| crystal | symmetry | case | theory | remark | result |
|---|---|---|---|---|---|
| amorphous Hf<sub>0.7</sub>La<sub>0.24</sub>Si<sub>0.06</sub>O<sub>1.123</sub>N<sub>0.505</sub> | - | - | ML-DFT-r2SCAN | a learned potential made the glass | DC dielectric constant 22.5 |
| hexagonal Ta<sub>4</sub>AuC<sub>2</sub>As | P-6m2, no. 187 | - | ML-DFT-r2SCAN | - | G 109 GPa |
| rhombohedral La<sub>8</sub>NiTe<sub>4</sub>S<sub>3</sub> | R-3m, no. 166 | neutral nickel vacancy, in the nickel-rich limit | ML-r²SCAN+rVV10 | - | defect formation enthalpy ΔH<sub>f</sub> 1.26 eV |
| trigonal K<sub>3</sub>GdV<sub>2</sub>O<sub>8</sub> | P-3m1, no. 164 | - | ML-r²SCAN+rVV10 | - | formation energy from the elements -2.79 eV per atom |
| tetragonal ThZr<sub>2</sub>Te | P4<sub>2</sub>/n, no. 86 | thorium vacancy migration, path: the easiest | ML-r²SCAN on a learned potential's paths | - | E<sub>mig</sub> 1.34 eV |
| rhombohedral SnV(BO<sub>3</sub>)<sub>2</sub> | R-3, no. 148 | interstitial vanadium diffusion, ion charge: 3, path: the easiest | ML-HSE06 on a learned potential's paths | - | E<sub>mig</sub> 1.84 eV |
| VNi9Sb2 | P4/mmm | (101) surface | ML-r²SCAN+rVV10 | - | E<sub>vac</sub> − E<sub>F</sub> 4.51 eV |
| BaCl2 | Pnma | - | ML-DFT-HSE06 | - | high-frequency dielectric constant 3.05 |
| CaMn8Zn2 | C2/m | - | ML-DFT-r2SCAN | - | formation energy from the elements 0.00 eV per atom |
| Pd3HgPbSe2 | R-3m | (10-11) surface | ML-DFT-r2SCAN | - | E<sub>surf</sub> 0.58 J/m^2 |
| amorphous As<sub>48</sub>Sb<sub>9</sub>Se<sub>25</sub>S<sub>18</sub> | - | - | ML-r²SCAN+D3 | a learned potential made the glass | estimated E<sub>g</sub> (without band tails) 1.59 eV |
| orthorhombic MgGeAsP | I2<sub>1</sub>2<sub>1</sub>2<sub>1</sub>, no. 24 | antimony atom occupying a germanium lattice site | ML-r²SCAN with HSE06 band edges | further charges may be stable | (0/+) charge transition level above the VBM 1.51 eV |